Estimates, from a fitted model

Columns: ML-estimated band gap E_g [electron-volts]; ML-estimated rigidity modulus [GPa]; ML-estimated volume per atom [Å³ per atom]; ML-estimated room-temperature thermal conductivity [W/(m K)]; ML-estimated Debye temperature [K]
N1 S2 Sr1 Ta1: 1.41, 53, 18.79, 2.3, 316
Ag2 K2 S4 Si1: 3.10, 12.2, 24.2, 0.55, 211
SrAg0.3Li0.7Sb: 1.06, 27.7, 27.7, 1.6, 245
Ge₀.₈Ga₀.₂S₂: 3.19, 15.4, 24.2, 2.7, 254
magnesium terbium oxide Mg₂Tb₂O₅: 5.61, 85, 12.04, 3.0, 493
gallium molybdenum tungsten oxide Ga₂Mo₀.₈₄W₀.₁₆O₆ (Pca2₁): 3.30, 67, 11.18, 3.7, 502
silver scandium zirconium sulfide AgScZr₂S₆: 1.47, 27.7, 21.7, 1.3, 274
MoSe₁.₆Te₀.₄: 1.44, 32.6, 21.1, 17, 242
Ba3 Fe2 Na4 S9 Ti1: 1.30, 19.2, 24.1, 1.0, 259
CsNb3Se2O12: 3.48, 31.9, 15.40, 1.6, 321
R3m WO1.9N0.1: 1.17, 88, 11.39, 8, 396
Sr₃Se₃I₀.₇Cl₀.₃O₈: 4.11, 23.7, 17.32, 1.2, 274
Li₀.₃₃Na₀.₆₇O₃V: 2.90, 21.9, 13.35, 2.2, 388
Mo2 Nb3 O12 Rb1: 1.87, 51, 13.99, 2.4, 397
barium hafnium iron sulfide Ba₀.₉₉Hf₀.₀₁Fe₂S₃ (Cmcm): 0.11, 19.8, 21.9, 1.7, 247
rubidium europium chloride RbEuCl₃: 3.05, 10.5, 32.9, 1.1, 181